Properties predicted by machine learning for known or invented materials (not simulated directly)

crystal	space group	theory	crystal binding energy relative to isolated atoms [eV atom⁻¹]
Mo7 N12 Na2	Cm, monoclinic	ML-r2SCAN	5.14
Zr2MoNi	Fm-3m	ML-r2SCAN	5.60
Cs2MnSe2	Ibam	ML-r²SCAN+rVV10	3.39
ordered Mg₀.₇₅Zn₀.₂₅O	C2/m, monoclinic	ML-r2SCAN	4.86